1. Hf1 O6 Pt2 [P2₁/c]: ML-r2SCAN+U hole DOS mass m_dh 6.1 m_0
2. C₁₈H₁₄FeN₈O₄ [P1̄]: ML-r2SCAN+rVV10 hole DOS mass m_dh 11.0 m_0